ML-r²SCAN predicts that sodium gallium hydride (Cmcm) has a modulus of elasticity in shear of 8.2 GPa.